Machine-learning estimates, not calculations

## film of P-3m1 La2O2S(0001) on P-3m1 La2O3(01-11)
ML-estimated r2SCAN+rVV10 results
work of separation: 1.4 J/m²

## film of Fm-3m Co(111) on P-3m1 AgScSe2(0001)
ML-estimated r2SCAN+rVV10 results
remark: this method failed a lab check: work of separation
work of separation: 1.26 J/m²

## film of I4/mcm Nb5Si3(100) on Im-3m W(100)
ML-estimated r2SCAN+rVV10 results
work of separation: 5.04 J/m²

## Ag(001) bonded to SnO2-terminated BaSnO3(001)
ML-estimated r2SCAN+rVV10 results
remark: this method failed a lab check: a work of adhesion's change between two substrates
work of separation: 1.28 J/m²

## film of Pm-3m YMg(111) on P-31m SrSb2O6(11-20)
ML-estimated r2SCAN+rVV10 results
remark: this method failed a lab check: work of separation
work of separation: 4.4 J/m²

## P6/mmm BaAg5(0001) on P63/mmc Pt2Si3(0001)
ML-estimated r2SCAN+rVV10 results
work of separation: 1.86 J/m²

## film of C2/m CoGe(110) on C2/m Lu2Si2O7(010)
ML-estimated r2SCAN+rVV10 results
remark: this method failed a lab check: work of separation
work of separation: 1.12 J/m²

## film of Fd-3m MgCu2(100) on Fm-3m SrTe(100)
ML-estimated r2SCAN+rVV10 results
remark: this method failed a lab check: work of separation
work of separation: 1.15 J/m²